## SnHgBaSe4 in Ama2, #40
ML-r2SCAN+rVV10 shifted to the HSE06 gap results
birefringence at 589 nm: 0.4

## C12H12HgCl2N2 in P-1, #2
ML-r2SCAN+rVV10 shifted to the HSE06 gap results
birefringence at 589 nm: 0.4

## Si2Se3 in Pnma, #62
ML-r2SCAN+rVV10 shifted to the HSE06 gap results
birefringence at 589 nm: 0.6

## CaGd2PtO6 in P212121
ML-r2SCAN shifted to the HSE06 gap results
birefringence at 589 nm: 0.05

## YHgF4 in Pnma
ML-r2SCAN shifted to the HSE06 gap results
birefringence at 589 nm: 0.17

## Sr24Hf5WO36 in P-3
ML-r2SCAN shifted to the HSE06 gap results
birefringence at 589 nm: 0.022

## Cu3Li3Sr2N4 in Pna2_1, #33
ML-r2SCAN shifted to the HSE06 gap results
birefringence at 589 nm: 0.9

## magnesium iodide (MgI2) in Pnma, #62
ML-r2SCAN+rVV10 shifted to the HSE06 gap results
birefringence at 589 nm: 0.03

## LaNi2BiF10 in P63/mmc
ML-r2SCAN+U shifted to the HSE06 gap results
birefringence at 589 nm: 0.019

## Ge11H11ClGaO5Bi in Pc, #7
ML-r2SCAN+rVV10 shifted to the HSE06 gap results
birefringence at 589 nm: 0.16

## S18H13N3O3 in P-1, #2
ML-r2SCAN+rVV10 shifted to the HSE06 gap results
birefringence at 589 nm: 0.24

## Cu2ZnSiTeS3 in Cm
ML-r2SCAN shifted to the HSE06 gap results
birefringence at 589 nm: 0.19

## SbHSF2 in P2_1/c, #14
ML-r2SCAN+rVV10 shifted to the HSE06 gap results
birefringence at 589 nm: 0.3

## CoS6F2 in P-1
ML-r2SCAN+rVV10 shifted to the HSE06 gap results
birefringence at 589 nm: 0.5

## BaRb2S2 in P2_1/c, #14
ML-r2SCAN+rVV10 shifted to the HSE06 gap results
birefringence at 589 nm: 0.03

## Ru2YBa3O9 in P6_3/mmc, #194
ML-r2SCAN shifted to the HSE06 gap + SOC results
birefringence at 589 nm: 0.7

## BaAgAlSe3 in P21/m
ML-r2SCAN+rVV10 shifted to the HSE06 gap results
birefringence at 589 nm: 0.14

## KB3O5F2H2 in P2_1/c, #14
ML-r2SCAN shifted to the HSE06 gap results
birefringence at 589 nm: 0.04

## MgBO4H4Cl in P4/n, #85
ML-r2SCAN shifted to the HSE06 gap results
birefringence at 589 nm: 0.021

## Mg3LaAs3 in P6_3mc, #186
ML-r2SCAN+rVV10 shifted to the HSE06 gap results
birefringence at 589 nm: 0.23

## VSr3O5 in P4/ncc, #130
ML-r2SCAN+U shifted to the HSE06 gap results
birefringence at 589 nm: 0.03

## GdCa2SbO6 in Pc, #7
ML-r2SCAN shifted to the HSE06 gap results
birefringence at 589 nm: 0.03

## Ag7Cd8LiCs8Te16 in I-4m2, #119
ML-r2SCAN+rVV10 shifted to the HSE06 gap results
birefringence at 589 nm: 0.07

## magnesium pyrophosphate (Mg2P2O7) in C2, #5
ML-r2SCAN shifted to the HSE06 gap results
birefringence at 589 nm: 0.015

## C2H4N8La2Rb2 in P2_1/c, #14
ML-r2SCAN+rVV10 shifted to the HSE06 gap results
birefringence at 589 nm: 0.16

## Fe3As4O6F6 in R3, #146
ML-r2SCAN+U shifted to the HSE06 gap results
birefringence at 589 nm: 0.03

## Sr2GdCu2NbO8 in I4/mcm
ML-r2SCAN shifted to the HSE06 gap results
birefringence at 589 nm: 0.4

## K4ScF7 in C2/m
ML-r2SCAN shifted to the HSE06 gap results
birefringence at 589 nm: 0.007

## Sn6Y2Na3SbCl24 in Pmma, #51
ML-r2SCAN+rVV10 shifted to the HSE06 gap results
birefringence at 589 nm: 0.07

## Pd2SiSe4 in I-4, #82
ML-r2SCAN+rVV10 shifted to the HSE06 gap results
birefringence at 589 nm: 0.7

## SbSe in Pnnm, #58
ML-r2SCAN+rVV10 shifted to the HSE06 gap results
birefringence at 589 nm: 1.4

## Ra2LaSbO6 in C2/m
ML-r2SCAN shifted to the HSE06 gap results
birefringence at 589 nm: 0.010